Estimates only: a machine-learned model predicted what each named method would give, and no value below is a calculation or measurement. Some random noise has been added.

ML-predicted r2SCAN+rVV10 puts the relaxed work of separation for the interface between Au(001) and CaMoO4(001) (scheelite structure) containing 1/4 ML of H (remark: this method failed a lab check: a work of adhesion's change between two substrates) at 0.5 J/m2.
For H at an interstitial site where Yb3Si5 meets SiGe(001) (remark: an idealized interface), the ML-predicted r2SCAN segregation energy (negative when the best interface site is more stable than a site inside the semiconductor) is -1.2 eV.
ML-predicted HSE06 predicts the defect-defect binding energy for the nearest-neighbour pair of a single Sb atom replacing Zr and Ti substituting for Si in zircon, ZrSiO4 (remark: all defects neutral) to be about 0.50 eV.
Modelling the interface between TiN(001) and TiO2-ended SrTiO3(001) (cubic perovskite structure) containing N impurities at 2.6e14 cm⁻² (remark: not checked against measurements) with ML-predicted r2SCAN, one finds that the relaxed film-substrate work of separation is 0.9 J/m².
For Fe at an interstitial site immediately neighbouring the Ni_i defect in Si (remark: all defects neutral), we find the ML-predicted HSE06 pair binding energy to be 0.9 eV.
When the Cu(111)/Fe2P-type Pd2Si(10-11) junction incorporating 9.4e14 C atoms per square centimetre (remark: not checked against measurements) is treated with ML-predicted r2SCAN, the work of separation (relaxed separated slabs minus the joined interface, per unit area, with the impurity on its preferred side) is about 1.2 J/m2.
The ML-predicted HSE06 data give the binding energy (separated minus paired, all defects neutral) for the Al_B substitutional defect and the Li_B substitutional defect in adjacent positions in the BAs (F-43m) lattice as 0.52 eV.
Entry for Al on a host lattice site at the interface between ZrIr3 and Si(111) (remark: an idealized interface): ML-predicted r2SCAN solute segregation energy (energy with the dopant at its preferred interface site less that with it in the semiconductor) = -1.7 eV.
The table lists the ML-predicted r2SCAN separation energy per unit area (after relaxation, impurity kept on the side that minimizes the energy) for the Pb(111)/Ti-ended Ti5Si3(10-11) (Mn5Si3 structure) interface with 1 ML of B (remark: not checked against measurements) as 0.88 J/m².
Entry for a defect pair in Al2O3 (C2/m) with Cu at an interstitial site next to Si substituting for O (remark: all defects neutral): ML-predicted HSE06 defect-pair binding energy = 2.8 eV.
Note on the nearest-neighbour configuration of one H atom in place of a host O atom and one Fe atom in place of a host Sn atom in rutile SnO2: neutral-pair binding energy with ML-predicted HSE06 is 0.56 eV.
For the Ca_Si substitutional defect directly beside interstitial Nb in α-quartz SiO2, we find the ML-predicted HSE06 association energy (energy released on pairing, with all species neutral) to be 10.6 eV.
Question: For the W/Ge(111) heterointerface hosting a single N interstitial (remark: an idealized interface), what is the segregation energy per dopant atom in ML-predicted r2SCAN? Answer: about -2.1 eV.
Checked the ML-predicted HSE06 pair binding energy for a pair of adjacent defects in SiGe (F-43m) comprising one O atom in place of a host Si atom and the S_i defect (remark: all defects neutral) and got 2.5 eV.
Result for Mg at a site normally held by Si at the interface that Si(001) forms with amorphous HfSiO4 (remark: an idealized interface; a learned potential made the glass), ML-predicted r2SCAN level, dopant segregation energy: about -0.42 eV.
